Estimated by a model fitted to DFT

According to estimated HSE06, K(Hf)–W(Hf) in monoclinic hafnium oxide (No. 14) has an E_bind ((K(Hf)-W(Hf))^•• from K(Hf)^× + W(Hf)^••, energy cost of separating the pair) of 0.33 eV.